# Neural-network predictions for materials that may not exist

Be7Ge7BiTe3As15 (P-1, No. 2), Ge antisite on the Be site / ML-r²SCAN with HSE06 band edges (remark: further charges may be stable) / transition level ε(+/0) measured from the VBM 0.68 eV
In4CuAgW2O13 (R3m, No. 160), Cu vacancy / ML-r²SCAN with HSE06 band edges (remark: further charges may be stable) / transition level ε(+/0) measured from the VBM 0.28 eV
FeSe (F-43m), Zr on Fe's site / ML-r²SCAN+rVV10 with HSE06 band edges (remark: further charges may be stable) / transition level ε(+/0) measured from the VBM 1.48 eV
CuAlSe2 (I-42d), Mn on Cu's site / ML-DD-RSH-CAM (remark: further charges may be stable) / transition level ε(+/0) measured from the VBM 3.01 eV
Na2YPuS4 (P2/m, No. 10), Pu interstitial / ML-HSE (remark: further charges may be stable) / transition level ε(+/0) measured from the VBM 2.07 eV
GeC (Cc), Ge on C's site / ML-DD-RSH-CAM (remark: further charges may be stable) / transition level ε(+/0) measured from the VBM 0.36 eV
ZrSe3 (P21/m, No. 11), As on the Se site / ML-r²SCAN+rVV10 with HSE06 band edges (remark: further charges may be stable) / transition level ε(+/0) measured from the VBM 0.11 eV
MgGeO3 (Cmcm, No. 63), Al on the Mg site / ML-r²SCAN with HSE06 band edges (remark: further charges may be stable) / transition level ε(+/0) measured from the VBM 4.74 eV
Ca2SnS4 (P-1, No. 2), La on the Sn site / ML-DD-RSH-CAM (remark: further charges may be stable) / transition level ε(+/0) measured from the VBM 0.90 eV
SrWON2 (P1, No. 1), Zr on the Sr site / ML-HSE (remark: further charges may be stable) / transition level ε(+/0) measured from the VBM 1.45 eV
CdGeP2 (I-42d, No. 122), Yb on the Cd site / ML-HSE (remark: further charges may be stable) / transition level ε(+/0) measured from the VBM 0.52 eV
Ba3Al2F12 (Pnnm, No. 58), Al interstitial / ML-HSE (remark: further charges may be stable) / transition level ε(+/0) measured from the VBM 7.72 eV
Ga2S3 (Cc, No. 9), Si on the Ga site / ML-r²SCAN with HSE06 band edges (remark: further charges may be stable) / transition level ε(+/0) measured from the VBM 2.33 eV
Mg3MoO6 (R-3, No. 148), La on the Mg site / ML-r²SCAN with HSE06 band edges (remark: further charges may be stable) / transition level ε(+/0) measured from the VBM 3.12 eV
CuGaTeSe (Cc, No. 9), Mg on the Cu site / ML-HSE (remark: further charges may be stable) / transition level ε(+/0) measured from the VBM 1.35 eV
C14H10N4O6 (P21/c, No. 14), C antisite on the H site / ML-HSE (remark: further charges may be stable) / transition level ε(+/0) measured from the VBM 1.17 eV
HgAsP (P3m1), P on Hg's site / ML-HSE (remark: further charges may be stable) / transition level ε(+/0) measured from the VBM 0.48 eV
CoTe2O5 (C2/c, No. 15), Br on the O site / ML-DD-RSH-CAM (remark: further charges may be stable) / transition level ε(+/0) measured from the VBM 3.14 eV
LiBTeO5 (P-1), Ce on Li's site / ML-r²SCAN with HSE06 band edges (remark: further charges may be stable) / transition level ε(+/0) measured from the VBM 3.41 eV
TiSiO4 (Cmmm, No. 65), Ti vacancy / ML-r²SCAN with HSE06 band edges (remark: further charges may be stable) / transition level ε(+/0) measured from the VBM 0.69 eV
TlSbS3 (R-3, No. 148), Nb on the Sb site / ML-r²SCAN+rVV10 with HSE06 band edges (remark: further charges may be stable) / transition level ε(+/0) measured from the VBM 0.45 eV
Ca6LaV7O25 (C2/c, No. 15), Cu on the Ca site / ML-HSE (remark: further charges may be stable) / transition level ε(+/0) measured from the VBM 0.65 eV
Ba2Sc2Se5 (Pnna, No. 52), Ba antisite on the Se site / ML-HSE (remark: further charges may be stable) / transition level ε(+/0) measured from the VBM 2.04 eV
GaAlO3 (C2/m), Si on Ga's site / ML-r²SCAN with HSE06 band edges (remark: further charges may be stable) / transition level ε(+/0) measured from the VBM 5.09 eV
Y2SiO5 (C2/c, No. 15), Ta on the Y site / ML-HSE (remark: further charges may be stable) / transition level ε(+/0) measured from the VBM 5.32 eV
BaBi2B4O10 (P21/c, No. 14), F on the O site / ML-r²SCAN with HSE06 band edges (remark: further charges may be stable) / transition level ε(+/0) measured from the VBM 3.56 eV
alpha-HfW2O8, W antisite on the Hf site / ML-r²SCAN with HSE06 band edges (remark: further charges may be stable) / transition level ε(+/0) measured from the VBM 3.50 eV
GeSiS3 (P21/c, No. 14), As on the Ge site / ML-r²SCAN+rVV10 with HSE06 band edges (remark: further charges may be stable) / transition level ε(+/0) measured from the VBM 1.56 eV
AgHg2ScS4 (I-42m, No. 121), Hf on the Sc site / ML-HSE (remark: further charges may be stable) / transition level ε(+/0) measured from the VBM 1.64 eV
Mg2ZnSe2S (Cmc21, No. 36), F on the Se site / ML-r²SCAN with HSE06 band edges (remark: further charges may be stable) / transition level ε(+/0) measured from the VBM 2.78 eV
ScTa3N6 (P6322), Ta vacancy / ML-HSE (remark: further charges may be stable) / transition level ε(+/0) measured from the VBM 1.04 eV
Cu2MgSiTe3S (Cm, No. 8), Al on the Mg site / ML-DD-RSH-CAM (remark: further charges may be stable) / transition level ε(+/0) measured from the VBM 1.60 eV